# A fitted model's guesses for possibly hypothetical materials (not simulated directly)

At the ML-DFT-r2SCAN level, K and U on each other's sites in K6UO6 [R-3m] (charge: 0) shows an energy required to interchange two atoms on nearby lattice sites of 4.73 eV.

At the ML-DFT-r2SCAN level, the silicon–cesium anti-site defect pair in ABW-type CsFeSiO4 (charge: 0) shows an energy required to interchange two atoms on nearby lattice sites of 6.40 eV.

According to ML-DFT-r2SCAN, Mg and Ti on each other's sites in Co2TiMg [Fm-3m] (charge: 0) has an energy required to interchange two atoms on nearby lattice sites of 0.54 eV.

At the ML-DFT-r2SCAN level, the cobalt–titanium anti-site defect pair in Co21 O6 Ti2 [Fm-3m] (charge: 0) shows an energy required to interchange two atoms on nearby lattice sites of 0.36 eV.

According to ML-DFT-r2SCAN, the lithium–americium anti-site defect pair in Am1 Li3 S3 [R-3] (charge: 0) has an energy required to interchange two atoms on nearby lattice sites of 1.25 eV.

According to ML-r²SCAN+U, the chromium–vanadium anti-site defect pair in Cr1 O7 Te1 V2 [Amm2] (charge: 0) has an energy required to interchange two atoms on nearby lattice sites of 0.90 eV.

At the ML-DFT-r2SCAN level, the phosphorus–nickel anti-site defect pair in Ni13 P2 Y3 [P6/mmm] (charge: 0) shows an energy required to interchange two atoms on nearby lattice sites of 1.59 eV.

At the ML-r²SCAN+U level, Bi and Ni on each other's sites in BiNi2BAs2O10 [P21/m] (charge: 0) shows an energy required to interchange two atoms on nearby lattice sites of 2.20 eV.

According to ML-DFT-r2SCAN, the lutetium–hafnium anti-site defect pair in Hf1 Lu1 N2 [R-3m] (charge: 0) has an energy required to interchange two atoms on nearby lattice sites of 0.11 eV.

At the ML-DFT-r2SCAN level, the titanium–tin anti-site defect pair in Sn2 Ti1 [P6222] (charge: 0) shows an energy required to interchange two atoms on nearby lattice sites of 2.26 eV.

At the ML-DFT-r2SCAN level, the aluminum–yttrium anti-site defect pair in Al1 O3 Y1 [R32] (charge: 0) shows an energy required to interchange two atoms on nearby lattice sites of 3.69 eV.

According to ML-r²SCAN+rVV10, the indium–gallium anti-site defect pair in As2 Ga1 In1 [P-4m2] (charge: 0) has an energy required to interchange two atoms on nearby lattice sites of -0.08 eV.

At the ML-DFT-r2SCAN level, the niobium–calcium anti-site defect pair in Ca5 Nb4 O15 [P-3c1] (charge: 0) shows an energy required to interchange two atoms on nearby lattice sites of 2.19 eV.

According to ML-r²SCAN+rVV10, Ge and Sb on each other's sites in Y4GeSb3 [I4/mmm] (charge: 0) has an energy required to interchange two atoms on nearby lattice sites of 0.11 eV.

According to ML-DFT-r2SCAN, the arsenic–molybdenum anti-site defect pair in As3 Fe2 Mo2 P1 [R-3m] (charge: 0) has an energy required to interchange two atoms on nearby lattice sites of 3.73 eV.

According to ML-DFT-r2SCAN, the arsenic–gallium anti-site defect pair in As14 Ga8 Ni8 P1 Sb1 [I-4m2] (charge: 0) has an energy required to interchange two atoms on nearby lattice sites of 1.23 eV.

According to ML-DFT-r2SCAN, the cobalt–gold anti-site defect pair in Au1 Co1 Ti1 [P63/mmc] (charge: 0) has an energy required to interchange two atoms on nearby lattice sites of 0.32 eV.

At the ML-DFT-r2SCAN level, the germanium–tantalum anti-site defect pair in Ni3P-type Ta3Ge (charge: 0) shows an energy required to interchange two atoms on nearby lattice sites of 2.84 eV.

At the ML-DFT-r2SCAN level, the silver–antimony anti-site defect pair in Ag4 Ba1 Sb2 [R-3m] (charge: 0) shows an energy required to interchange two atoms on nearby lattice sites of 1.53 eV.

According to ML-r²SCAN+rVV10, Mo and W on each other's sites in W3MoS8 [P-6m2] (charge: 0) has an energy required to interchange two atoms on nearby lattice sites of -0.09 eV.

According to ML-DFT-r2SCAN, Ca and Sr on each other's sites in CaSr2MgC2O8 [P-3m1] (charge: 0) has an energy required to interchange two atoms on nearby lattice sites of 0.31 eV.

At the ML-DFT-r2SCAN level, the potassium–bismuth anti-site defect pair in Bi1 K3 Pt3 Si2 [P-62m] (charge: 0) shows an energy required to interchange two atoms on nearby lattice sites of 1.29 eV.

At the ML-r²SCAN+rVV10 level, the cobalt–tellurium anti-site defect pair in Co1 F7 Te1 [P21/c] (charge: 0) shows an energy required to interchange two atoms on nearby lattice sites of 1.89 eV.

At the ML-DFT-r2SCAN level, the cobalt–dysprosium anti-site defect pair in Co1 Dy1 In5 [P4/mmm] (charge: 0) shows an energy required to interchange two atoms on nearby lattice sites of 2.58 eV.